Estimated by a model fitted to DFT

When Fd-3m TiW(111) [bcc (111)] on P63/mmc Ru(0001) is calculated with estimated r2SCAN+rVV10, the work of separation per unit area is 5.08 J m-2.
We ran estimated r2SCAN+rVV10 on Cmcm YGe3(010) on Pm-3m CuAu3(110) and found that its work of separation per unit area is 3.05 J m-2.
When P6222 TaGe2(0001) on Pnma NiSi(001) is calculated with estimated r2SCAN+rVV10, the work of separation per unit area is 2.74 J m-2.
We ran estimated r2SCAN+rVV10 on I4/m Ti4O5(001) on I4/mmm Ba2ZrO4(001) (remark: this method failed a lab check: work of separation) and found that its work of separation per unit area is 1.29 J m-2.
We ran estimated r2SCAN+rVV10 on P21/c Pd7Se2 (001)/R-3 CaSnO3 (10-14) (remark: this method failed a lab check: work of separation) and found that its work of separation per unit area is 1.03 J m-2.
When Fd-3m ScNi2 (111)/F-43m CdSe (111)A is calculated with estimated r2SCAN+rVV10 (remark: this method failed a lab check: work of separation), the work of separation per unit area is 2.2 J m-2.
When I41/amd WB (001)/Pm-3m ZrRu (110) is calculated with estimated r2SCAN+rVV10, the work of separation per unit area is 4.8 J m-2.
When Fd-3m LaRh2(111) on Pm-3m Fe4N(111) is calculated with estimated r2SCAN+rVV10, the work of separation per unit area is 3.12 J m-2.
When Sb(0001) on Ni2B(101) (CuAl2 structure) is calculated with estimated r2SCAN+rVV10 (remark: this method has passed no lab check, and failed one on pairs that react), the interface separation energy is 1.93 J m-2.
When Cmcm V2B3 (010)/Pnma TiB (001) is calculated with estimated r2SCAN+rVV10, the work of separation per unit area is 6.81 J m-2.
We ran estimated r2SCAN+rVV10 on P63/mmc VP(10-10) on C2/m TaSb2(001) and found that its work of separation per unit area is 2.41 J m-2.
When the Re (0001)–Ta-terminated tungsten carbide-type TaN (0001) interface is calculated with estimated r2SCAN+rVV10 (remark: this method has passed no lab check, and failed one on pairs that react), the interface separation energy is 6.22 J m-2.
We ran estimated r2SCAN+rVV10 on R-3m Sr2NI(10-14) on R-3m CuCrO2(1-102) and found that its work of separation per unit area is 0.9 J m-2.
When I-42m V3S (110)/P6/mmm YCu5 (11-21) is calculated with estimated r2SCAN+rVV10, the work of separation per unit area is 2.74 J m-2.
We ran estimated r2SCAN+rVV10 on Pm-3m Cu3Au(111) on P63mc PbI2(0001) (remark: this method failed a lab check: work of separation) and found that its work of separation per unit area is 0.43 J m-2.
We ran estimated r2SCAN+rVV10 on Im-3m Li(110) on F-43m BN(110) (remark: this method failed a lab check: work of separation) and found that its work of separation per unit area is 1.39 J m-2.
When Pnma NdScO3 (101)/F-43m CdS (100) is calculated with estimated r2SCAN+rVV10, the work of separation per unit area is 1.35 J m-2.
We ran estimated r2SCAN+rVV10 on I4/mmm HfH2 (101)/Pnnm Pd2B (010) and found that its work of separation per unit area is 2.23 J m-2.
We ran estimated r2SCAN+rVV10 on P6/mmm VB2 (10-11)/P63/mmc Hf (10-11) and found that its work of separation per unit area is 4.3 J m-2.
When F-43m BN(110) on P-3m1 SrMg2As2(10-11) is calculated with estimated r2SCAN+rVV10, the work of separation per unit area is 0.58 J m-2.
We ran estimated r2SCAN+rVV10 on R-3m Bi (0001)/F-43m GaP (100) (remark: this method failed a lab check: work of separation) and found that its work of separation per unit area is 0.48 J m-2.
We ran estimated r2SCAN+rVV10 on Im-3m V (110)/P-3m1 Li2CeP2 (0001) (remark: this method failed a lab check: work of separation) and found that its work of separation per unit area is 2.25 J m-2.
We ran estimated r2SCAN+rVV10 on Cmcm YSi (111)/Pm-3m NbIr3 (100) and found that its work of separation per unit area is 4.72 J m-2.
We ran estimated r2SCAN+rVV10 on P4/nmm PrOI (001)/Fm-3m Rb2O (111) and found that its work of separation per unit area is 0.2 J m-2.
We ran estimated r2SCAN+rVV10 on Cmcm HfSi2 (001)/Fm-3m PbSe (100) (remark: this method failed a lab check: work of separation) and found that its work of separation per unit area is 0.96 J m-2.
When I4/mmm Pa(110) on Fm-3m Al(111) is calculated with estimated r2SCAN+rVV10, the work of separation per unit area is 2.69 J m-2.
We ran estimated r2SCAN+rVV10 on Fddd TiGe2(001) on P-3m1 SiTe2(10-10) and found that its work of separation per unit area is 1.23 J m-2.
When Pm-3n Mo3Ge (111)/R-3m Ge4As2Te7 (0001) is calculated with estimated r2SCAN+rVV10 (remark: this method failed a lab check: work of separation), the work of separation per unit area is 2.69 J m-2.
When Fm-3m Co2FeAl (110)/F-43m BAs (110) is calculated with estimated r2SCAN+rVV10 (remark: this method failed a lab check: work of separation), the work of separation per unit area is 2.53 J m-2.
When P-3m1 PtSe2 (0001)/R-3m RbLaO2 (0001) is calculated with estimated r2SCAN+rVV10 (remark: this method failed a lab check: work of separation), the work of separation per unit area is 0.37 J m-2.
When P4/nmm ThOS (001)/P4/nmm SnO (001) is calculated with estimated r2SCAN+rVV10, the work of separation per unit area is 0.68 J m-2.
When Pm-3m Ba3SnO (111)/Im-3m W (110) is calculated with estimated r2SCAN+rVV10, the work of separation per unit area is 2.25 J m-2.